## Cs(NH3)I (C2)
ML-HSE06 hybrid DFT results
optical dielectric constant: 2.75

## Hf11Ti4TeO32 (Fmmm)
ML-r2SCAN meta-GGA results
r2SCAN electronic dielectric constant: 5.26

## CdHg2MgS4 (R-3m)
ML-r²SCAN and r²SCAN+rVV10 results
optical dielectric constant: 6.91

## YScCr2O6 (R3)
ML-r²SCAN+U and HSE06 results
optical dielectric constant: 4.53